Rough figures, taken from calculations and perturbed at random.

The Arrhenius activation energy for diffusion that approximate r2SCAN assigns to Cu-vacancy-assisted migration of Cu-site Mn in Cu is 2.16 eV.
Question: For interfacial Fe occupying Ga or In lattice sites in the In0.5Ga0.5As/InP(001) heterostructure (impurity sheet density 1.43×10¹⁴ cm⁻²), what is the energy change on moving the impurity from the interior of InP to the interior of In0.5Ga0.5As in approximate HSE06? Answer: about 0.08 eV.
In approximate r2SCAN, the migration energy (E_m) parallel to [0 0 1] associated with interstitial Hf (Hf_i) diffusion in α-quartz SiO2 (+2 charge state) (remark: The lowest form's or the saddle's largest moves, in the smaller cell and then in HSE06, add up to over 0.8 Å, so HSE06's value is less sure; At the highest saddle the closed shell isn't the lowest electronic state) is about 1.58 eV.
For the complex formed by La at the Zr position and N at the O position in HfZrO4 (Pc, no. 7, ordered alloy phase), the approximate HSE06 binding energy E_b (E_F at midgap, positive if bound) is about -0.6 eV.
At the approximate r2SCAN level, the segregation energy from bulk Ge for substitutional P on Ge or Si sites at the Ge/Si(111) interface (impurity sheet density 1.95×10¹⁴ cm⁻²) is -0.27 eV.
According to approximate HSE06, the binding energy E_b (B_Ge′ + Sn_Ge^{×} → (B_Ge–Sn_Ge)′, positive if bound) for the complex formed by B at the Ge position and Sn at the Ge position in zinc-blende SiGe (ordered alloy phase) (remark: B_Ge–Sn_Ge(-1) can rearrange into a lower defect; Sn_Ge(0) can rearrange into a lower defect) equals 0.40 eV.
Method: approximate r2SCAN+rVV10; property: work of separation W_sep; structure: Cmmm Nb5B6(010) on P-31m Li2ZrF6(10-11) (remark: this method failed a lab check: work of separation); value: 0.85 J m⁻².
